Surrogate-model predictions

F-43m GaAs(111)A on F-43m ZnS(111)A | estimated r2SCAN+rVV10 | work of separation: 0.98 J/m²
orthorhombic Cu₃Sn(021) covered by orthorhombic PdGe(111) | estimated r2SCAN+rVV10 | work of separation: 2.25 J/m²
pyroxene-type BiGaO₃(100) covered by orthorhombic Sr₂Sn(100) | estimated r2SCAN+rVV10 | work of separation: 1.58 J/m²
monoclinic YTaO₄(001) covered by trigonal Ta₂C(10-10) | estimated r2SCAN+rVV10 (remark: this method failed a lab check: work of separation) | work of separation: 2.49 J/m²
CrB-type TaB(111) covered by tetragonal Ta₃B₂(100) | estimated r2SCAN+rVV10 | work of separation: 5.05 J/m²
rhombohedral Ba₂NF(10-14) covered by fcc Cu(111) | estimated r2SCAN+rVV10 (remark: this method failed a lab check: work of separation) | work of separation: 1.15 J/m²
I41/amd WB(001) on Fm-3m SrSe(100) | estimated r2SCAN+rVV10 (remark: this method failed a lab check: work of separation) | work of separation: 0.98 J/m²
rhombohedral KYS₂(0001) covered by hexagonal Zr₅Ge₃(0001) | estimated r2SCAN+rVV10 (remark: this method failed a lab check: work of separation) | work of separation: 0.98 J/m²
α-CaF₂(111) covered by orthorhombic Ni₂Si(100) | estimated r2SCAN+rVV10 (remark: this method failed a lab check: work of separation) | work of separation: 1.08 J/m²
rhombohedral RbLaO₂(0001) covered by tetragonal HfH₂(101) | estimated r2SCAN+rVV10 (remark: this method failed a lab check: work of separation) | work of separation: 0.22 J/m²
rhombohedral RbDyO₂(0001) covered by trigonal CaMg₂N₂(0001) | estimated r2SCAN+rVV10 | work of separation: 0.26 J/m²
cubic LaNi₂(110) covered by orthorhombic Nb₃B₄(101) | estimated r2SCAN+rVV10 | work of separation: 4.07 J/m²
P-3m1 SiTe2(0001) on Fd-3m Si(111) | estimated r2SCAN+rVV10 (remark: this method failed a lab check: work of separation) | work of separation: 1.65 J/m²
rhombohedral ZnGeO₃(0001) covered by pyrite-type PdAs₂(111) | estimated r2SCAN+rVV10 (remark: this method failed a lab check: work of separation) | work of separation: 0.99 J/m²
tetragonal BaMoO₄(001) covered by tetragonal AgLaOS(102) | estimated r2SCAN+rVV10 | work of separation: 0.71 J/m²
cubic BAs(100) covered by monoclinic Nb₂Se(001) | estimated r2SCAN+rVV10 (remark: this method failed a lab check: work of separation) | work of separation: 1.35 J/m²
body-centered cubic Nb(110) covered by face-centered cubic Al(111) | estimated r2SCAN+rVV10 | work of separation: 3.57 J/m²
trigonal CaMg₂N₂(10-11) covered by tetragonal CuInSe₂(110) | estimated r2SCAN+rVV10 | work of separation: 0.72 J/m²
P63/mmc Zn(0001) on P42/mnm CrO2(110) | estimated r2SCAN+rVV10 | work of separation: 1.39 J/m²
R-3c Al2O3(0001) on P-421m BaTe3(101) | estimated r2SCAN+rVV10 | work of separation: 1.08 J/m²
P63/mcm Sc5Ge3(0001) on P-3m1 BaMg2P2(0001) | estimated r2SCAN+rVV10 (remark: this method failed a lab check: work of separation) | work of separation: 1.93 J/m²
Pnma Ir2Si(001) on P63/mmc Ta3AlC2(0001) | estimated r2SCAN+rVV10 | work of separation: 5.41 J/m²
NaCl-type LiI(100) covered by body-centered cubic Na(100) | estimated r2SCAN+rVV10 (remark: this method failed a lab check: work of separation) | work of separation: 0.28 J/m²
Pm-3m LaMg(100) on R-3m Bi2Te3(0001) | estimated r2SCAN+rVV10 (remark: this method failed a lab check: work of separation) | work of separation: 2.18 J/m²